MgGaSbSe in Cmmm, #65, S at the Sb position (SSb), at the chemical potential limit most favorable to the defect | ML-r2SCAN+rVV10 with HSE06 band edges (remark: further charges may be stable) | formation energy with Fermi level in mid gap 1.7 eV
scandium sesquisulfide in Fddd, #70, Mg at the Sc position (MgSc) | an ML model of the study of a defect (r2SCAN, against HSE06's band edges) (remark: further charges may be stable) | defect's formation energy in mid-gap, under the growth that favours it 0.5 eV
Zn4TeSe3 in R3m, Eu on Zn's site, in the growth that favours it most | ML-r2SCAN+rVV10 with HSE06 band edges (remark: further charges may be stable) | formation energy with Fermi level in mid gap 1.5 eV
SnGeO₄ in Cmmm, #65, Cl at the O position (ClO), at the chemical potential limit most favorable to the defect | ML-r2SCAN with HSE06 band edges (remark: further charges may be stable) | formation energy with Fermi level in mid gap 1.6 eV
Ba3SiS5 in Pnma, As on S's site | an ML model of the study of a defect (r2SCAN+rVV10, against HSE06's band edges) (remark: further charges may be stable) | defect's formation energy in mid-gap, under the growth that favours it 0.8 eV
Mg₄Cd₃Se₂S₅ in I4̄m2, #119, Mg self-interstitial (Mgᵢ), at the chemical potential limit most favorable to the defect | ML-r2SCAN+rVV10 with HSE06 band edges (remark: further charges may be stable) | formation energy with Fermi level in mid gap 1.0 eV
ScTaIr₂Sb₂ in Pmn2₁, #31, Ir monovacancy (VIr), at the chemical potential limit most favorable to the defect | ML-r2SCAN with HSE06 band edges (remark: further charges may be stable) | formation energy with Fermi level in mid gap 1.6 eV
CaCN2 in R-3m, Fe on Ca's site, in the growth that favours it most | ML-r2SCAN with HSE06 band edges (remark: further charges may be stable) | formation energy with Fermi level in mid gap 2.8 eV
Na₂HgSiTe₂S₂ in C2, #5, Na monovacancy (VNa), at the chemical potential limit most favorable to the defect | ML-r2SCAN with HSE06 band edges (remark: further charges may be stable) | formation energy with Fermi level in mid gap 0.3 eV
CuZn₂InS₄ in I4̄2m, #121, Ba at the In position (BaIn), at the chemical potential limit most favorable to the defect | ML-r2SCAN with HSE06 band edges (remark: further charges may be stable) | formation energy with Fermi level in mid gap 2.4 eV
InGa2AlO6 in Pna21, F on O's site, in the growth that favours it most | ML-r2SCAN with HSE06 band edges (remark: further charges may be stable) | formation energy with Fermi level in mid gap -0.9 eV
lanthanum rhodate in Pnma, #62, Ca at the La position (CaLa), at the chemical potential limit most favorable to the defect | ML-r2SCAN with HSE06 band edges (remark: further charges may be stable) | formation energy with Fermi level in mid gap 0.0 eV